A fitted model's guesses (not first-principles results):

When Sc8PTe3Se3 in R-3m is calculated with ML-r2SCAN meta-GGA, the sunlight absorbed by an opaque piece is 54.2 %.

When the Ba3MnNb2O9(01-12) surface in P-3m1 (from the bulk band edges) is calculated with ML-r²SCAN+U, the electron affinity is 2.35 eV.

We ran ML-r2SCAN meta-GGA on HgGe2B2O8 in Pnma and found that its density is 5.45 g/cm³.

When Pd2Ga9 in Pc is calculated with ML-r2SCAN meta-GGA, the universal anisotropy index is 0.54.